Learned estimates of DFT results for possibly hypothetical materials (not first-principles results).

According to ML-r2SCAN with HSE06's shift, (HfO₂)₀.₉₆₄(B₂O₃)₀.₀₃₆ glass (remark: a learned potential made the glass; this method failed a lab check) has an estimated Eg (Tauc) of 5.49 eV.